ML estimates for possibly hypothetical materials (not calculations):

We ran ML-r2SCAN+rVV10 on monoclinic YC3N5 (P21/c, no. 14) and found that its valence-band hole effective mass is 1.9 m_e.